Surrogate-model predictions

We ran ML-r2SCAN+rVV10 on the B2 PrCd(111)/antifluorite Na$_{2}$O(110) interface (remark: this method failed a lab check: work of separation) and found that its work of separation is 1.41 J/m².
We ran ML-r2SCAN+rVV10 on the tetragonal NbPd$_{3}$(001)/hexagonal Sr(0001) interface and found that its work of separation is 2.4 J/m².
When the tetragonal SrS$_{2}$(112)/NaCl-type LuN(100) interface is calculated with ML-r2SCAN+rVV10, the work of separation is 0.77 J/m².
When the body-centered cubic Li(110)/orthorhombic PtSi(100) interface is calculated with ML-r2SCAN+rVV10, the work of separation is 2.66 J/m².
When the orthorhombic Zr$_{2}$Se(110)/cubic PdCu$_{3}$(110) interface is calculated with ML-r2SCAN+rVV10, the work of separation is 3.56 J/m².
When potassium tetrafluoroaluminate (001) with a potassium hexachloroplatinate (100) overlayer is calculated with ML-r2SCAN+rVV10, the work of separation is 0.22 J/m².
We ran ML-r2SCAN+rVV10 on the orthorhombic BaAg$_{2}$(112)/α-Th(111) interface and found that its work of separation is 1.64 J/m².
When the tetragonal CuGaTe$_{2}$(110)/half-Heusler LiAlGe(110) interface is calculated with ML-r2SCAN+rVV10, the work of separation is 1.39 J/m².
When the body-centered cubic Mo(110)/cubic GeTe(110) interface is calculated with ML-r2SCAN+rVV10 (remark: this method failed a lab check: work of separation), the work of separation is 2.53 J/m².
When the CsCl-type VTc(100)/face-centered cubic Ag(100) interface is calculated with ML-r2SCAN+rVV10, the work of separation is 3.6 J/m².
We ran ML-r2SCAN+rVV10 on Si-terminated Mo$_{5}$Si$_{3}$(110) with a Cd(0001) overlayer (remark: this method has passed no lab check, and failed one on pairs that react) and found that its work of separation is 1.36 J/m².
When ZnGa$_{2}$O$_{4}$(001) with a Zr(0001) overlayer is calculated with ML-r2SCAN+rVV10 (remark: this method failed a lab check: a work of adhesion's change between two substrates), the work of separation is 2.89 J/m².
When the cubic Laves phase YNi$_{2}$(110)/cubic Ta$_{3}$Al$_{2}$C(110) interface is calculated with ML-r2SCAN+rVV10, the work of separation is 4.45 J/m².
We ran ML-r2SCAN+rVV10 on the α-Al(100)/orthorhombic Ni$_{2}$Si(101) interface and found that its work of separation is 3.28 J/m².
We ran ML-r2SCAN+rVV10 on R-3m Y2C(0001) on I4/m Nb5Se4(110) and found that its work of separation is 1.93 J/m².
When the cubic SrSe(100)/cubic PbSe(110) interface is calculated with ML-r2SCAN+rVV10, the work of separation is 0.45 J/m².
When HfSi(111) with a RuAl(110) overlayer is calculated with ML-r2SCAN+rVV10 (remark: this method has passed no lab check, and failed one on pairs that react), the work of separation is 3.67 J/m².
We ran ML-r2SCAN+rVV10 on the cubic GaSb(110)/cubic SnTe(110) interface and found that its work of separation is 0.77 J/m².
We ran ML-r2SCAN+rVV10 on P63/m Nb3S4(10-10) on I-42m V3S(101) and found that its work of separation is 2.08 J/m².
When the t-ZrO$_{2}$(101)/tetragonal HgCdTe$_{2}$(100) [zincblende (110)] interface is calculated with ML-r2SCAN+rVV10, the work of separation is 0.47 J/m².
When the Fe2P-type Pd$_{2}$Si(11-21)/rhombohedral NaScO$_{2}$(0001) interface is calculated with ML-r2SCAN+rVV10 (remark: this method failed a lab check: work of separation), the work of separation is 0.77 J/m².
We ran ML-r2SCAN+rVV10 on Fm-3m Ag(100) on P6/mmm YSi2(11-20) and found that its work of separation is 1.64 J/m².
We ran ML-r2SCAN+rVV10 on the full-Heusler Co$_{2}$FeAl(110)/cubic Co$_{2}$MnGa(110) interface and found that its work of separation is 5.58 J/m².
We ran ML-r2SCAN+rVV10 on CuZn(110) on PtSi(111) (MnP structure) (remark: this method has passed no lab check, and failed one on pairs that react) and found that its work of separation is 2.47 J/m².
We ran ML-r2SCAN+rVV10 on the cubic HfN(100)/zircon-type ZrSiO$_{4}$(110) interface (remark: this method failed a lab check: work of separation) and found that its work of separation is 1.35 J/m².
When Al(111) on WB(110) (α-MoB structure) is calculated with ML-r2SCAN+rVV10 (remark: this method has passed no lab check, and failed one on pairs that react), the work of separation is 2.74 J/m².
We ran ML-r2SCAN+rVV10 on RuSi(110) with a Rh(111) overlayer (remark: this method has passed no lab check, and failed one on pairs that react) and found that its work of separation is 4.61 J/m².
When the cubic Sc$_{3}$InN(100)/cubic SrPd$_{2}$(100) interface is calculated with ML-r2SCAN+rVV10, the work of separation is 2.56 J/m².
We ran ML-r2SCAN+rVV10 on Pt3Sn(111) on KTaO3(110) (cubic perovskite structure) (remark: this method failed a lab check: a work of adhesion's change between two substrates) and found that its work of separation is 0.72 J/m².
When the rhombohedral Ni$_{3}$C(01-12)/cubic MgPd(111) interface is calculated with ML-r2SCAN+rVV10, the work of separation is 3.14 J/m².
We ran ML-r2SCAN+rVV10 on the hexagonal Nb$_{4}$AlC$_{3}$(0001)/cubic CoGa(110) interface and found that its work of separation is 4.26 J/m².
We ran ML-r2SCAN+rVV10 on NiGe(210) with a V(110) overlayer (remark: this method has passed no lab check, and failed one on pairs that react) and found that its work of separation is 3.84 J/m².